## monoclinic Nb3VIr4 in P2/m
ML-DFT (r2SCAN) results
electron-phonon resistivity at 300 K: 21.6 uOhm cm

## tetragonal ScPtTi2 in I4/mmm
ML-DFT (r2SCAN) results
electron-phonon resistivity at 300 K: 50 uOhm cm

## cubic Sc4Ti2GaN6 in Ia-3d
ML-DFT (r2SCAN) results
electron-phonon resistivity at 300 K: 42.6 uOhm cm

## orthorhombic V5Ru in Cmmm
ML-DFT (r2SCAN) results
electron-phonon resistivity at 300 K: 13.8 uOhm cm

## hexagonal LaAlCu in P-62m
ML-DFT (r2SCAN) results
electron-phonon resistivity at 300 K: 82 uOhm cm

## rhombohedral Hf3Ti3W2C8 in R-3m
ML-DFT (PBEsol) results
electron-phonon resistivity at 300 K: 35.5 uOhm cm

## CaPtH3 in Pm-3m
ML-DFT (PBEsol) results
electron-phonon resistivity at 300 K: 6.5 uOhm cm

## orthorhombic YReFe in Imma
ML-DFT (r2SCAN) results
electron-phonon resistivity at 300 K: 50 uOhm cm

## orthorhombic Ca6AlIn8Ni11 in Immm
ML-DFT (PBEsol) results
electron-phonon resistivity at 300 K: 26.9 uOhm cm

## hexagonal Sr39Zn3BiPt6Rh4 in P63mc
ML-DFT (r2SCAN) results
electron-phonon resistivity at 300 K: 98 uOhm cm

## trigonal Pd3B2 in P-31m
ML-DFT (r2SCAN) results
electron-phonon resistivity at 300 K: 15.4 uOhm cm

## hexagonal Os3Si in P63/mmc
ML-DFT (PBEsol) results
electron-phonon resistivity at 300 K: 48 uOhm cm

## rhombohedral Pt3ZnB in R-3m
ML-DFT (r2SCAN) results
electron-phonon resistivity at 300 K: 32.5 uOhm cm

## cubic CuAu4S8 in F-43m
ML-DFT (PBEsol) results
electron-phonon resistivity at 300 K: 94 uOhm cm

## monoclinic Y3Sc9Se6S2 in C2/m
ML-DFT (r2SCAN) results
electron-phonon resistivity at 300 K: 99 uOhm cm

## tetragonal HfZr4C5 in I4/mmm
ML-DFT (r2SCAN) results
electron-phonon resistivity at 300 K: 17.5 uOhm cm

## dyscrasite (Ag3Sb) in Pmm2
ML-PBEsol + SOC results
electron-phonon resistivity at 300 K: 17.0 uOhm cm

## orthorhombic BaNdSmAl2Ge2 in Immm
ML-DFT (r2SCAN) results
electron-phonon resistivity at 300 K: 72 uOhm cm

## hexagonal BaSc3B2 in P6/mmm
ML-DFT (PBEsol) results
electron-phonon resistivity at 300 K: 68 uOhm cm

## monoclinic Mg5HfN4 in P2/m
ML-DFT (r2SCAN) results
electron-phonon resistivity at 300 K: 22.2 uOhm cm

## Sc5Te7 in C2/m
ML-DFT (r2SCAN) results
electron-phonon resistivity at 300 K: 88 uOhm cm

## hexagonal BaHf3Nb2BiP in P-6
ML-DFT (r2SCAN) results
electron-phonon resistivity at 300 K: 57 uOhm cm

## orthorhombic CsLiB2C14 in Pmmm
ML-PBEsol + SOC results
electron-phonon resistivity at 300 K: 9.2 uOhm cm

## CdBiSb in P-1
ML-DFT (PBEsol) results
electron-phonon resistivity at 300 K: 43.5 uOhm cm

## Co2RuTc2 in P4mm
ML-DFT (r2SCAN) results
electron-phonon resistivity at 300 K: 19.4 uOhm cm

## tetragonal PrRuAl5 in P4/mmm
ML-DFT (r2SCAN) results
electron-phonon resistivity at 300 K: 18.0 uOhm cm

## monoclinic Zr2MnGe2 in C2/m
ML-DFT (r2SCAN) results
electron-phonon resistivity at 300 K: 94 uOhm cm

## tetragonal Mg5Zr3 in P4/mmm
ML-DFT (PBEsol) results
electron-phonon resistivity at 300 K: 30.2 uOhm cm

## trigonal MgCo2CuNi2B3 in P3m1
ML-DFT (PBEsol) results
electron-phonon resistivity at 300 K: 16.3 uOhm cm

## Y7In3CN in Cmmm
ML-DFT (r2SCAN) results
electron-phonon resistivity at 300 K: 78 uOhm cm

## SrTlNi4P4 in P-3m1
ML-DFT (r2SCAN) results
electron-phonon resistivity at 300 K: 27.0 uOhm cm

## tetragonal NaCoGe in P4/nmm
ML-DFT (r2SCAN) results
electron-phonon resistivity at 300 K: 27.7 uOhm cm